Values estimated by a neural network for known or invented materials (not calculations)

crystal & space group & case & method & remark & result \\
\hline
Al$_{0.625}$Ga$_{0.375}$As$_{0.8125}$P$_{0.1875}$/AlP heterojunction, (001) orientation, at the in-plane lattice constant of GaAs & - & - & ML-HSE06+SOC & - & predicted E$_g$(Al$_{0.625}$Ga$_{0.375}$As$_{0.8125}$P$_{0.1875}$) 1.9 eV \\
Ni$_3$MnLu$_3$B$_9$O$_{19}$ & Pm-3m, #221 & - & ML-DFT-r2SCAN & - & T$_{Debye}$ 602 K \\
BaLaCoSi & P3m1 & - & ML-r²SCAN+rVV10 & - & imaginary part of the dielectric constant due to interband transitions at 2 eV 12 \\
VNaO$_2$F$_2$ & P2$_1$, #4 & chromium-on-vanadium substitution & ML-DFT-HSE06 & further charges may be stable & E$_c$ − ε(0/-1) 1.0 eV \\